ML-DFT-r2SCAN predicts that YMg6Zr2Sc13 in #42 has an estimated band gap of 0.0 eV.

ML-DFT-r2SCAN predicts that a (10-10)-oriented KAu3Se2 surface in #164 has a surface energy γ of 0.2 J m⁻².